Machine-learning estimates, not calculations

ML-r2SCAN+rVV10 predicts that orthorhombic Ag$_{3}$Sn(021) on a tetragonal YPO$_{4}$(110) substrate (remark: this method failed a lab check: work of separation) has an ideal work of separation (W$_{sep}$) of 0.48 J/m^2.
ML-r2SCAN+rVV10 predicts that tetragonal Cr$_{5}$B$_{3}$(101) on a cubic Al(110) substrate has an ideal work of separation (W$_{sep}$) of 4.07 J/m^2.